Surrogate-model predictions

Q: What does surrogate HSE06 give for substitutional arsenic on the aluminum sublattice paired with a chromium atom at an interstitial site in wurtzite AlN (P63mc)?
A: The binding energy of the pair in charge state +2 is 0.45 eV.

Q: What does ML-HSE06 give for substitutional La on the Hf site paired with Cu on the Hf sublattice at nearest-neighbour distance in Hf0.5Zr0.5O2 in hafnia's polar orthorhombic form, with Hf and Zr in alternate (001) planes (remark: shallow levels aren't counted)?
A: The -1/-2 level, VBM-referenced is 1.4 eV.

Q: What does surrogate HSE06 give for migration of interstitial Ta in InGaZnO4 (P2/m) (ordered crystalline, charge +2)?
A: The migration barrier is 1.15 eV.

Task: estimate the ML-estimated HSE06 result for a complex of a C vacancy and a Na interstitial in 4H-SiC (P63mc) (remark: shallow levels aren't counted).
Answer: position of the +3/+2 level above the VBM 0.85 eV